Machine-learning estimates, not calculations

estimated HSE06 gives a Te atom occupying an O lattice site next to an O self-interstitial in baddeleyite-type hafnium dioxide an association energy (energy cost of separating the pair) for neutral defects of 2.15 eV. ML-predicted HSE06 gives a Ga atom occupying a Zr lattice site next to a Si atom occupying an O lattice site in ordered Hf0.5Zr0.5O2 (No. 7) (alloy with ordered site occupancy) an association energy (energy cost of separating the pair) for Fermi level at the host's own trapped hole's level of 2.09 eV. surrogate HSE06 gives the Cu interstitial next to the H interstitial in sinoite (disilicon dinitride oxide) an association energy (energy cost of separating the pair) for (Cu(i)–H(i))^{-2} formed from Cu(i)^{-1} + H(i)^{-1} of -0.23 eV. ML-estimated HSE06 predicts that a Nb atom occupying a Si lattice site next to a Sn atom occupying a Si lattice site in quartz (silicon dioxide) (No. 154) has an association energy (energy cost of separating the pair) for neutral defects of 0.23 eV. estimated HSE06 gives a Li atom occupying an In lattice site next to a Sn atom occupying a Ga lattice site in indium gallium zinc oxide (No. 10) (alloy with ordered site occupancy) an association energy (energy cost of separating the pair) for Fermi energy at the valence band edge of -0.06 eV. ML-HSE06 gives a Mn atom occupying an Al lattice site next to a N monovacancy in aluminium nitride an association energy (energy cost of separating the pair) for Fermi energy at mid-gap of 1.52 eV. ML-HSE06 predicts that a Be atom occupying an Al lattice site next to an Al monovacancy in sapphire (aluminium oxide) has an association energy (energy cost of separating the pair) for Fermi energy at mid-gap of -1.15 eV. ML-HSE06 predicts that Be on Ga's site next to Re on Ga's site in zinc-blende GaP (F-43m) has an association energy (energy cost of separating the pair) for (Be(Ga)–Re(Ga))^{-2} formed from Be(Ga)^{-1} + Re(Ga)^{-1} of -0.3 eV.